Estimates for ideal, clean interfaces

rock-salt NiO(100) deposited on monoclinic Ag2SiS3(001)
functional: ML-r2SCAN+rVV10
separation work: 0.8 J m-2

Pm-3m CuAu3(100) on Fm-3m LiI(100)
functional: ML-r2SCAN+rVV10
remark: this method failed a lab check: work of separation
separation work: 0.6 J m-2

Fm-3m TaN(100) on F-43m ZnTe(100)
functional: ML-r2SCAN+rVV10
remark: this method failed a lab check: work of separation
separation work: 1.2 J m-2

orthorhombic InGaN2(010) [wurtzite (10-10)] deposited on tetragonal Cu2WS4(001)
functional: ML-r2SCAN+rVV10
separation work: 0.5 J m-2

tetragonal MnIr(110) deposited on monoclinic LaNbO4(22-1)
functional: ML-r2SCAN+rVV10
remark: this method failed a lab check: work of separation
separation work: 1.6 J m-2

tetragonal WO3(001) deposited on cubic CsCl(110)
functional: ML-r2SCAN+rVV10
separation work: 0.2 J m-2

cubic TiW(111) [bcc (111)] deposited on tetragonal Sn(110)
functional: ML-r2SCAN+rVV10
separation work: 3.2 J m-2

tetragonal InBi(001) deposited on α-V2C(110)
functional: ML-r2SCAN+rVV10
separation work: 2.9 J m-2

I4/mmm WSi2(001) on P63/mmc Zr(10-10)
functional: ML-r2SCAN+rVV10
separation work: 4.5 J m-2

C2/m Nb6C5(11-1) on P63/mmc Tm(0001)
functional: ML-r2SCAN+rVV10
separation work: 3.7 J m-2

tetragonal NbTe4(111) deposited on cubic SiC2N4(111)
functional: ML-r2SCAN+rVV10
remark: this method failed a lab check: work of separation
separation work: 0.8 J m-2

MAX-phase Zr2InN(0001) deposited on L12 HfIr3(100)
functional: ML-r2SCAN+rVV10
separation work: 6.5 J m-2

Fm-3m YH2(111) on R-3 ZnPdF6(0001)
functional: ML-r2SCAN+rVV10
remark: this method failed a lab check: work of separation
separation work: 6.5 J m-2

C2/m Zn2V2O7(110) on C2/c PrNbO4(22-1)
functional: ML-r2SCAN+rVV10
separation work: 1.6 J m-2

P-3m1 BaMg2Bi2(0001) on P-3m1 HfSe2(0001)
functional: ML-r2SCAN+rVV10
separation work: 0.4 J m-2

orthorhombic AuSn4(001) deposited on bcc W(100)
functional: ML-r2SCAN+rVV10
separation work: 3.3 J m-2

Pt3Sn(111) on Sn-ended Ti2SnC(0001) (211 MAX structure)
functional: ML-r2SCAN+rVV10
remark: this method has passed no lab check, and failed one on pairs that react
ideal work of separation (W_sep): 2.6 J m-2

I4/mcm CuAl2(110) on I4/mmm Sr4As2O(101)
functional: ML-r2SCAN+rVV10
remark: this method failed a lab check: work of separation
separation work: 1.2 J m-2

rhombohedral LiPb(11-20) deposited on trigonal Ti2O(0001)
functional: ML-r2SCAN+rVV10
separation work: 2.2 J m-2

tetragonal TiAl(101) deposited on cubic TlBr(100)
functional: ML-r2SCAN+rVV10
remark: this method failed a lab check: work of separation
separation work: 0.7 J m-2

hexagonal Ni3N(0001) deposited on tetragonal PrSF(001)
functional: ML-r2SCAN+rVV10
remark: this method failed a lab check: work of separation
separation work: 2 J m-2

Sc(0001) on a C-terminated Ti3AlC(001) (antiperovskite type) substrate
functional: ML-r2SCAN+rVV10
remark: this method has passed no lab check, and failed one on pairs that react
ideal work of separation (W_sep): 3.3 J m-2

L12 ScRh3(110) deposited on zinc-blende AlSb(110)
functional: ML-r2SCAN+rVV10
remark: this method failed a lab check: work of separation
separation work: 2.9 J m-2

cubic LuPd(111) deposited on monoclinic TiS3(001)
functional: ML-r2SCAN+rVV10
remark: this method failed a lab check: work of separation
separation work: 2.1 J m-2

orthorhombic YSi(111) deposited on MoSi2-type TaNi2(112)
functional: ML-r2SCAN+rVV10
separation work: 3.1 J m-2

P6/mmm TiB2(10-12) on I41/amd Sn(110)
functional: ML-r2SCAN+rVV10
separation work: 2.3 J m-2

P4/mmm TiAl(001) on F-43m InP(100)
functional: ML-r2SCAN+rVV10
remark: this method failed a lab check: work of separation
separation work: 3.8 J m-2

β-Mn-type Mo3Al2C(100) deposited on cubic HfN(100)
functional: ML-r2SCAN+rVV10
separation work: 3 J m-2

R-3m Pt2Te3(0001) on P63/mmc ZrNi3(0001)
functional: ML-r2SCAN+rVV10
separation work: 1.9 J m-2

cubic LuS(100) deposited on c-BN(110)
functional: ML-r2SCAN+rVV10
remark: this method failed a lab check: work of separation
separation work: 1.6 J m-2

tetragonal Hf3Te2(001) deposited on cubic TbHg(111)
functional: ML-r2SCAN+rVV10
separation work: 1.3 J m-2

rhombohedral Ni3C(11-23) deposited on tetragonal YSi2(103)
functional: ML-r2SCAN+rVV10
separation work: 3.4 J m-2